Estimates for ideal, clean interfaces

Sb(0001) bonded to Ta2Si(112) (CuAl2 type)
functional: estimated r2SCAN+rVV10
remark: this method has passed no lab check, and failed one on pairs that react
work of separation: 1.58 J/m^2

Fm-3m Pb(111) on Fm-3m LiCl(100)
functional: estimated r2SCAN+rVV10
remark: this method failed a lab check: work of separation
work of separation: 0.28 J/m^2

Pm-3m Ti3AlC(111) on Pm-3m Cu3Au(111)
functional: estimated r2SCAN+rVV10
work of separation: 3.58 J/m^2

Ta5B6(111) [Cmmm] grown on GaP(110) [F-43m]
functional: estimated r2SCAN+rVV10
remark: this method failed a lab check: work of separation
work of separation: 2.02 J/m^2

Sb2Te2Se(0001) [R-3m] grown on Ba2PbO4(110) [I4/mmm]
functional: estimated r2SCAN+rVV10
work of separation: 0.34 J/m^2

CdS(111)A [F-43m] grown on KHoS2(0001) [R-3m]
functional: estimated r2SCAN+rVV10
work of separation: 0.42 J/m^2

P-3m1 Ba5Nb4O15(0001) on I-42d AgAlS2(103)
functional: estimated r2SCAN+rVV10
work of separation: 0.62 J/m^2

TaB2(0001) [P6/mmm] grown on Na2PtO2(011) [Immm]
functional: estimated r2SCAN+rVV10
remark: this method failed a lab check: work of separation
work of separation: 0.98 J/m^2